Learned estimates of DFT results for real and hypothetical materials:

| Crystal | Symmetry | Functional | Result |
|---|---|---|---|
| Ag18Ba3K2 | #166 | ML-r2SCAN+rVV10 | shear modulus 16.6 GPa |
| Mo2AlMnO8 | #1 | ML-r2SCAN+U | formation energy -2.26 eV/atom |